Calculated results with some random noise added

[approximate HSE06 hybrid DFT] zinc-blende cadmium telluride (space group F-43m), pair made of a substitutional sodium impurity at the cadmium site and a substitutional phosphorus impurity at the tellurium site: complex binding energy ((Na_Cd-P_Te) (q = -1) formed from Na_Cd (q = -1) + P_Te (q = -1) + h⁺, positive if bound) = 0.34 eV
[approximate HSE06 hybrid DFT] monoclinic hafnium oxide (space group P2_1/c), pair made of a substitutional calcium impurity at the hafnium site and a substitutional fluorine impurity at the oxygen site (remark: the host may rearrange around Ca_Hf–F_O(+1); the host may rearrange around Ca_Hf(0)): complex binding energy ((Ca_Hf-F_O) (q = +1) formed from Ca_Hf (q = 0) + F_O (q = +1), positive if bound) = 0.58 eV
[approximate HSE06 hybrid DFT] monoclinic zirconia, pair made of a substitutional nitrogen impurity at the oxygen site and a fluorine interstitial defect (remark: N_O–F_i can rearrange into a lower defect; F_i can rearrange into a lower defect): complex binding energy (Fermi level in the middle of the gap, positive if bound) = -0.05 eV
[approximate HSE06 hybrid DFT] 4H-silicon carbide, pair made of a nitrogen interstitial defect and an oxygen interstitial defect (remark: N_i–O_i can rearrange into a lower defect; N_i can rearrange into a lower defect): complex binding energy (neutral pair from neutral constituents, positive if bound) = 1.01 eV
[approximate HSE06 hybrid DFT] diamond cubic silicon (space group Fd-3m), pair made of sulfur at a substitutional site and a nickel interstitial defect: complex binding energy ((S_Si-Ni_i) (q = +1) formed from S_Si (q = +1) + Ni_i (q = 0), positive if bound) = 0.52 eV
[approximate HSE06 hybrid DFT] wurtzite gallium nitride (space group P6_3mc), pair made of a substitutional fluorine impurity at the nitrogen site and a substitutional indium impurity at the gallium site: complex binding energy (Fermi level in the middle of the gap, positive if bound) = 0.18 eV
[approximate HSE06 hybrid DFT] c-indium oxide, pair made of a substitutional germanium impurity at the indium site and a hydrogen interstitial defect: complex binding energy ((Ge_In-H_i) (q = +2) formed from Ge_In (q = +1) + H_i (q = +1), positive if bound) = -0.18 eV
[approximate HSE06 hybrid DFT] 2H-tungsten diselenide, pair made of a substitutional chlorine impurity at the selenium site and a substitutional phosphorus impurity at the selenium site: complex binding energy ((Cl_Se-P_Se) (q = 0) formed from Cl_Se (q = +1) + P_Se (q = -1), positive if bound) = 0.71 eV
[approximate HSE06 hybrid DFT] corundum (alumina), pair made of a substitutional germanium impurity at the aluminum site and a substitutional hafnium impurity at the aluminum site: complex binding energy ((Ge_Al-Hf_Al) (q = -1) formed from Ge_Al (q = -1) + Hf_Al (q = 0), positive if bound) = 1.71 eV
[approximate HSE06 hybrid DFT] molybdenite (molybdenum disulfide) (space group P6_3/mmc), pair made of a substitutional oxygen impurity at the sulfur site and a substitutional tantalum impurity at the molybdenum site: complex binding energy (neutral pair from neutral constituents, positive if bound) = 0.28 eV
[approximate HSE06 hybrid DFT] IGZO (space group P2/m), pair made of a substitutional lithium impurity at the zinc site and a substitutional silicon impurity at the gallium site, ordered alloy structure: complex binding energy (neutral pair from neutral constituents, positive if bound) = 3.16 eV
[approximate HSE06 hybrid DFT] wurtzite zinc oxide, pair made of a substitutional sulfur impurity at the oxygen site and an oxygen-site vacancy: complex binding energy ((S_O-V_O) (q = 0) formed from S_O (q = 0) + V_O (q = 0), positive if bound) = 0.06 eV
[approximate HSE06 hybrid DFT] B1 magnesium oxide, pair made of a substitutional boron impurity at the magnesium site and a substitutional titanium impurity at the magnesium site (remark: B_Mg–Ti_Mg can rearrange into a lower defect): complex binding energy ((B_Mg-Ti_Mg) (q = -1) formed from B_Mg (q = -1) + Ti_Mg (q = 0), positive if bound) = 1.14 eV
[approximate HSE06 hybrid DFT] cubic yttrium oxide, pair made of a substitutional hafnium impurity at the yttrium site and a substitutional zirconium impurity at the yttrium site: complex binding energy ((Hf_Y-Zr_Y) (q = 0) formed from Hf_Y (q = 0) + Zr_Y (q = 0), positive if bound) = 0.37 eV
[approximate HSE06 hybrid DFT] zinc-blende aluminum arsenide, pair made of a substitutional beryllium impurity at the aluminum site and a substitutional oxygen impurity at the arsenic site: complex binding energy (neutral pair from neutral constituents, positive if bound) = 2.26 eV
[approximate HSE06 hybrid DFT] HfSiO4 (space group I41/amd), Ti on Hf's site next to a vacancy of Hf: complex binding energy (neutral pair from neutral constituents, positive if bound) = 0.75 eV